According to ML-r²SCAN, Ag2 F12 Sr5 (C2/m, no. 12) has a hole mass of 20.5 m_e.
At the ML-r²SCAN level, As1 K2 O4 Rb1 (I-42m, no. 121) shows a hole mass of 8.4 m_e.
At the ML-r²SCAN+rVV10 level, AlCrO4F (P4122) shows a hole mass of 4.0 m_e.
At the ML-r²SCAN+U level, Mn5Te3W3O21 (P1) shows a hole mass of 11.5 m_e.
At the ML-r²SCAN+rVV10 level, Cs2 Li2 S4 Si1 (P-1, no. 2) shows a hole mass of 2.68 m_e.
At the ML-r²SCAN+rVV10 level, GeBr4·5H2O (C2/c, no. 15) shows a hole mass of 7.3 m_e.
At the ML-r²SCAN level, Os2 P4 Ru1 Si5 (R-3, no. 148) shows a hole mass of 0.45 m_e.
At the ML-r²SCAN level, As2 Be1 Ge1 (I-42d, no. 122) shows a hole mass of 0.318 m_e.
According to ML-r²SCAN+rVV10, KHgBr2 (I-42m) has a hole mass of 0.82 m_e.
At the ML-r²SCAN level, Ag2Sc2TiS6 (C2/m) shows a hole mass of 0.48 m_e.
According to ML-r²SCAN+U+rVV10, Cl6 K1 Rb1 U1 (Pnnm, no. 58) has a hole mass of 29.2 m_e.
According to ML-r²SCAN, Ac1 O6 Ru1 Sn1 (P-31c, no. 163) has a hole mass of 4.4 m_e.
At the ML-r²SCAN+rVV10, without spin-orbit coupling, averaged at 300 K, over all directions level, O24 Sn3 V8 Zr1 (P1, no. 1) shows a mean hole mass of 8.0 mₑ.
According to ML-r²SCAN+rVV10, Br4 Ce1 H2 I4 K1 (P-1, no. 2) has a hole mass of 3.6 m_e.
According to ML-r²SCAN+rVV10, Sb4 Se5 Te1 (Cm, no. 8) has a hole mass of 0.284 m_e.
At the ML-r²SCAN level, Be1 Cl4 Cs2 (Fd-3m, no. 227) shows a hole mass of 3.6 m_e.
According to ML-r²SCAN+rVV10, diarsenic trisulfide (R-3m, no. 166) has a hole mass of 0.56 m_e.
According to ML-r²SCAN, N4 Sr1 Ti1 W1 (I4/mcm, no. 140) has a hole mass of 0.98 m_e.
At the ML-r²SCAN+rVV10 level, As1 Ga1 Ra2 Te5 (Pnma, no. 62) shows a hole mass of 1.42 m_e.
At the ML-r²SCAN+rVV10 level, Au2 Cs2 S1 Se1 (Amm2, no. 38) shows a hole mass of 1.01 m_e.
At the ML-r²SCAN+rVV10 level, F2 H14 N4 O4 Si14 (P21/c, no. 14) shows a hole mass of 2.23 m_e.
According to ML-r²SCAN+rVV10, mercury(II) bromide (Cmc21, no. 36) has a hole mass of 1.92 m_e.
According to ML-r²SCAN+U, Cr6 Mg2 Na9 Ni1 O18 (P-1, no. 2) has a hole mass of 7.9 m_e.
According to ML-r²SCAN, Hf7 O19 Si10 Te21 W2 (Cmc21, no. 36) has a hole mass of 1.04 m_e.
At the ML-r²SCAN+rVV10 level, NaMgScH6 (P-31c) shows a hole mass of 1.36 m_e.
At the ML-r²SCAN+U level, Cs2NaMn3F12 (P-1) shows a hole mass of 5.2 m_e.
According to ML-r²SCAN, K1 S4 Tl1 U1 (I4mm, no. 107) has a hole mass of 1.36 m_e.
At the ML-r²SCAN level, O4 Pb1 Sr3 (C2/m, no. 12) shows a hole mass of 0.84 m_e.
At the ML-r²SCAN level, Ca1 Ir4 S8 (C2/m, no. 12) shows a hole mass of 1.41 m_e.
At the ML-r²SCAN level, Au1 La3 Li8 O10 Pd1 (P21, no. 4) shows a hole mass of 5.9 m_e.
At the ML-r²SCAN level, Ge1 S5 Sr4 (I4, no. 79) shows a hole mass of 1.48 m_e.
According to ML-r²SCAN, BaMnS3 (Fdd2) has a hole mass of 1.87 m_e.